# Estimates from a network trained on simulations for known or invented materials

When Sc₃HfZr₄ in Pmm2 is calculated with ML-DFT (r2SCAN), the rms Fermi velocity ⟨v_F²⟩^(1/2) is 2.77 ×10⁵ m/s.

We ran ML-DFT (r2SCAN) on Hf₃IrZn₂ in P4/mmm and found that its rms Fermi velocity ⟨v_F²⟩^(1/2) is 4.15 ×10⁵ m/s.